Predictions of a model fitted to DFT for possibly hypothetical materials (not calculations)

At the ML-DFT (r2SCAN) level, ScIr on InGaP2(001) shows a specific interface energy γ_i of 0.27 J/m². At the ML-DFT (r2SCAN) level, AuSn/InP(100) shows a specific interface energy γ_i of 0.62 J/m². At the ML-DFT (r2SCAN) level, TiAl3/CdS(0001) shows a specific interface energy γ_i of 0.27 J/m². At the ML-DFT (r2SCAN) level, VPt/ZnO(000-1) shows a specific interface energy γ_i of -0.66 J/m². At the ML-DFT (r2SCAN) level, YSe/InGaP2(110) shows a specific interface energy γ_i of -0.07 J/m². According to ML-DFT (r2SCAN), Ti3Ir/6H-SiC(000-1) has a specific interface energy γ_i of 0.77 J/m². At the ML-DFT (r2SCAN) level, CuTe/c-BN(110) shows a specific interface energy γ_i of 3.42 J/m². At the ML-DFT (r2SCAN) level, Mg3La on 3C-SiC(001) shows a specific interface energy γ_i of 1.46 J/m². According to ML-DFT (r2SCAN), YZn12 on 3C-SiC(001) has a specific interface energy γ_i of 1.97 J/m². According to ML-DFT (r2SCAN), ZrSi/InAlAs2(001) has a specific interface energy γ_i of 0.59 J/m². At the ML-DFT (r2SCAN) level, Ti2Ga/AlN(10-10) shows a specific interface energy γ_i of 1.78 J/m². At the ML-DFT (r2SCAN) level, W2B/Si(100), with interfacial Cl shows a specific interface energy γ_i of 1.61 J/m². According to ML-DFT (r2SCAN), V3Sn on BAs(001) has a specific interface energy γ_i of 0.98 J/m². At the ML-DFT (r2SCAN) level, CoPt3 on InGaAs2(001) shows a specific interface energy γ_i of 0.32 J/m². At the ML-DFT (r2SCAN) level, MoNi3/AlGaAs2(001) shows a specific interface energy γ_i of 0.94 J/m². According to ML-DFT (r2SCAN), CuAl2/α-Ga2O3(11-20) has a specific interface energy γ_i of -4.06 J/m².